Rough figures, taken from calculations and perturbed at random

Within approximate HSE06, a B atom occupying a Si site paired with a S atom occupying a C site in 4H-SiC [P63mc] is found to have a binding energy (positive if they attract) (B_Si(-1) + S_C(+1) → B_Si–S_C(0)) of 1.42 eV.